Y5AgSe8 (C2/m) by ML-DFT (r2SCAN) => me* 0.66 m_e
In0.75Al0.25As/InP on InAs(110) by ML-HSE06 + SOC (remark: this method failed a lab check) => Ev(first layer) - Ev(second layer) 0.22 eV
non-crystalline Sr0.55C0.45 (mass density 2.680 g cm⁻³) by ML-r2SCAN+rVV10 (remark: a learned potential made the glass) => Young's modulus 53 GPa
P63mc ZnS(10-10) [4H polytype]/R-3m NaRhO2(0001) stack by ML-r2SCAN+rVV10 (remark: this method failed a lab check) => separation work 0.50 J m⁻²
ML MoSSe (S side down) in contact with NbS2 by ML-r2SCAN+rVV10 => ideal work of separation (unrelaxed) 0.34 J m⁻²
ML HfS2 in contact with Zr(0001) by ML-r2SCAN+rVV10 => ideal work of separation (unrelaxed) 2.89 J m⁻²
P4/mmm CuAu(101) on a R-3m NaLuS2(0001) substrate by ML-r2SCAN+rVV10 with HSE06 band edges (remark: this method failed a lab check) => n-type SBH 2.82 eV
β-Al0.5In0.25Ga1.25O3/β-Al1.5In0.5O3 on β-Al1.25Ga0.75O3(001) by an ML model of a dielectric-dependent hybrid + SOC (remark: this method failed a lab check) => Ev(first layer) - Ev(second layer) 0.30 eV
PuPdSb (P63/mmc), (10-11) surface by ML-DFT (r2SCAN) => work function φ 3.24 eV
non-crystalline Ba0.44Hf0.36Ta0.2O1.66 by ML-r2SCAN with HSE06's shift (remark: a learned potential made the glass; this method failed a lab check) => estimated Eg (Tauc) 5.28 eV
Os(0001) deposited on β-NaFeO2-structured MgSiN2(010) by ML-r2SCAN+rVV10 with HSE06 band edges => n-type SBH 3.04 eV
NaEr(PO4)F (C2/m, No. 12), Na vacancy hopping, ion charge: 2, path: the easiest by ML-HSE06 on a learned potential's paths => diffusion energy barrier 0.69 eV